{"formula": "ZrN(100)/ilmenite-type CaSnO3(01-12) interface", "xc": "ML-r²SCAN+rVV10 with HSE06 band edges", "remark": "this method failed a lab check", "hole barrier [eV]": 4.34}